| formula | space group | functional | remark | result |
|---|---|---|---|---|
| Fm-3m SnTe(100) on F-43m BeTe(110) | - | ML-r2SCAN+rVV10 | this method failed a lab check | work of interfacial separation 0.3 J/m^2 |
| cubic TbN(1 1 0) surface | Fm-3m, no. 225 | ML-DFT (r2SCAN) | - | surface energy per unit area 1.9 J/m^2 |
| Na3K(SO4)Te | P21/m | ML-hybrid DFT (HSE06) | - | estimated bandgap 3.8 eV |
| non-crystalline aluminum silicon titanium oxynitride (Si/(Al+Si+Ti) = 0.28, Ti/(Al+Si+Ti) = 0.07, N/(N+O) = 0.37) | - | ML-DFT (r2SCAN) | a learned potential made the glass | estimated E_gap (incl. tail states) 2.3 eV |